Machine-learning estimates (not simulated directly).

Compound, Symmetry, Method, Onset of direct absorption at 1 per μm [eV]
orthorhombic SrRh2Mn4O12, Fdd2, ML-r2SCAN+U+rVV10 shifted to the HSE06 gap, 2.21